Machine-learning estimates, not calculations

With ML-estimated r2SCAN+rVV10, we obtain for hexagonal CaAgAs(10-10) with an orthorhombic Ni2Si(101) overlayer (remark: this method failed a lab check: work of separation) a work of separation of 2.4 J/m^2.
With ML-estimated r2SCAN+rVV10, we obtain for monoclinic Pd5B2(201) with a hexagonal Tm(10-10) overlayer a work of separation of 3.8 J/m^2.
With ML-estimated r2SCAN+rVV10, we obtain for rhombohedral Y6WO12(11-20) with a hexagonal YB2(10-10) overlayer (remark: this method failed a lab check: work of separation) a work of separation of 2 J/m^2.
With ML-estimated r2SCAN+rVV10, we obtain for monoclinic ScTaO4(110) with a cubic Ag(111) overlayer (remark: this method failed a lab check: work of separation) a work of separation of 0.6 J/m^2.